Estimates, from a fitted model

# ML-estimated volume per atom [Å³]; ML-estimated formation energy [eV/atom]; ML-estimated total thermal conductivity [W/(cm K)]; ML-estimated highest phonon frequency [wavenumbers]; ML-estimated melting temperature T_m [K]
Bi₂Te₃O₁₂ | 13.15 -1.17 0.031 807 1268
MgBaAs₂O₇ | 13.91 -2.29 0.020 978 1371
In₂Ge₆H₁₆C₄S₄O₁₅ | 12.13 -0.97 0.015 2665 645
Cu₂NbO₅ | 12.17 -1.68 0.030 846 1452
InC₄NO₅ | 16.48 -0.88 0.031 2338 640
Ba₂Ag₆Sn₃F₂₂ | 15.25 -2.43 0.0073 552 838
Tl2Fe | 21.2 0.24 0.079 154 759
BaH₁₀C₃N₂Cl₂O₄ | 11.35 -0.95 0.012 3241 557